These calculated values have been blurred a little, so none is exact.

The entry for cubic ZnGa2O4(100) deposited on cubic MgSe(100) records the approximate r²SCAN+rVV10 with HSE06 band edges conduction-band edge of ZnGa2O4 above that of MgSe as -0.1 eV.
If approximate hybrid DFT (HSE06) is used for beryllium substituting for boron next to silicon substituting for boron in h-BN (P6_3/mmc), the resulting binding energy of the complex for Fermi level at the valence band maximum (energy cost of separating the pair) is about 0.6 eV.
The short answer is that the approximate DFT (r2SCAN) E(d = 3.56 Å) − E(nearest pair) for q = -2 (lowest found) for beryllium at a substitutional site next to silicon at a substitutional site in cubic diamond (C) is about -1.9 eV.
Our approximate DFT (r2SCAN) estimate of the ΔG_seg (bulk → GB) for Al in the Ti matrix (T = 800 K) is about -0.28 eV.
Going by approximate hybrid DFT (HSE06), the barrier to long-range migration in three dimensions for silicon hopping between interstitial positions in zinc-blende BN (q = +2) should be about 4.16 eV.
Turning to Al for Ge in plane 1 (site 4, with 2 Ni and 2 Ge as neighbours) at a contact of amorphous Ni0.50Ge0.50 on Ge, sample 3, the approximate r²SCAN (VASP, relaxed) segregation energy relative to the bulk amounts to -0.49 eV.
Question: For the tetragonal Ta2Si(101)/orthorhombic InSbS3(001) interface (remark: this method failed a lab check: work of separation), what is the work of separation W_sep in approximate r²SCAN+rVV10? Answer: 2.5 J/m^2.
Density functional theory with approximate hybrid DFT (HSE06) puts the (3+/0) transition level below the conduction band for B on C's site next to Sc on Si's site in 4H-SiC (P63mc) (remark: B_C–Sc_Si(+3) can rearrange into a lower defect; B_C–Sc_Si(+3) has rearranged away from the named sites; B_C–Sc_Si can rearrange into a lower defect) at about 3.32 eV.
If you need the conduction-band edge of BeO above that of BiSe2 for hexagonal BeO(10-10) deposited on monoclinic BiSe2(10-1), approximate r²SCAN+rVV10 with HSE06 band edges gives 5.84 eV.
For a system consisting of beryllium substituting for aluminum next to silicon substituting for aluminum in wurtzite AlN, the approximate hybrid DFT (HSE06) binding energy of the complex for Fermi level at the valence band maximum (energy cost of separating the pair) is -0.30 eV.
Next is Fd-3m La2Hf2O7(110) on P-4m2 CdZnTe2(100) [zincblende (110)], where approximate r²SCAN+rVV10 puts the work of separation W_sep at 0.25 J/m^2.
For boron hopping between interstitial positions in hcp Ti, the upper bound on the 3D migration barrier at the approximate DFT (r2SCAN) level of theory is about 1.7 eV.
The approximate r²SCAN+rVV10 with HSE06 band edges data give the E_c − E_F at the interface for the hexagonal Tl(10-10)/tetragonal SnF4(001) interface (remark: this method failed a lab check: a barrier's change between two metals on one substrate) as 0.25 eV.
For indium substituting for gallium next to sulfur substituting for oxygen in beta-Ga2O3, the binding energy of the complex for In_{Ga}⁰ + S_{O}⁰ -> (In_{Ga}-S_{O})⁰ (energy cost of separating the pair) expected from approximate PBE0 is 0.1 eV.
The table lists the approximate DFT (r2SCAN) vacancy formation energy (VFE) for diffusion of copper-site palladium via copper vacancies in fcc Cu as about 1.57 eV.
The conduction-band edge of LaOBr above that of GaS that approximate r²SCAN+rVV10 with HSE06 band edges assigns to LaOBr on GaS is 1.0 eV.
For reference, the approximate r²SCAN+rVV10 work of separation W_sep for Pa-3 PtP2(110) on F-43m BP(110) is about 2.1 J/m^2.
